{"formula": "CdVPtAs2", "sg": "I-4m2", "xc": "ML-r2SCAN meta-GGA", "imaginary part of the dielectric constant due to interband transitions at 0.5 eV": 24.2}
{"formula": "CrTi₃S₆", "sg": "#148", "xc": "ML-r2SCAN meta-GGA", "imaginary part of the dielectric constant due to interband transitions at 0.5 eV": 23.4}
{"formula": "Ir3Sn", "sg": "Pm-3m", "xc": "ML-r2SCAN meta-GGA", "imaginary part of the dielectric constant due to interband transitions at 0.5 eV": 18.5}
{"formula": "Ca₉Y₃Ag₁₀Sn₂", "sg": "#38", "xc": "ML-r2SCAN meta-GGA", "imaginary part of the dielectric constant due to interband transitions at 0.5 eV": 86}